* P$\bar{3}$m1 ZrTe$_2$(0001) on top of F$\bar{4}$3m GaAs(100), coincidence cell 2: ML-r2SCAN+rVV10 (remark: this method failed a lab check) work of separation 0.35 J/m^2
* Im$\bar{3}$m Li(100) on top of P4/mbm Hf$_3$Si$_2$(110), coincidence cell 3: ML-r2SCAN+rVV10 (remark: this method failed a lab check) work of separation 2.19 J/m^2